Estimated by a model fitted to DFT

surrogate DFT-HSE06 predicts that a lithium–lutetium defect pair (Li<sub>i</sub>–Lu<sub>Ga</sub>) in cubic gallium arsenide has a binding energy (positive if bound) for neutral defects of 0.09 eV. ML-estimated DFT-HSE06 gives a lithium–hydrogen defect pair (Li<sub>i</sub>–H<sub>i</sub>) in low quartz (silica) a binding energy (positive if bound) for neutral defects of 4.66 eV. ML-predicted DFT-HSE06 predicts that a silicon–arsenic defect pair (Si<sub>Se</sub>–As<sub>Zn</sub>) in zincblende zinc selenide in F-43m has a binding energy (positive if bound) for neutral defects of 1.92 eV. ML-DFT-HSE06 predicts that a carbon–antimony defect pair (C<sub>i</sub>–Sb<sub>Zn</sub>) in B4 zinc oxide has a binding energy (positive if bound) for (Sb<sub>Zn</sub>-C<sub>i</sub>) (q = +1) from Sb<sub>Zn</sub> (q = +1) + C<sub>i</sub> (q = 0) of 0.73 eV.